Calculated results with some random noise added

Formula  Symmetry  Case  Method  Complex binding energy for (As_{Si}–C_{Si})′ formed from As_{Si}• + C_{Si}× + 2 e⁻ (energy cost of separating the pair) [eV]
diamond cubic elemental silicon  Fd3̄m  As_{Si}–C_{Si}  approximate HSE06  -0.03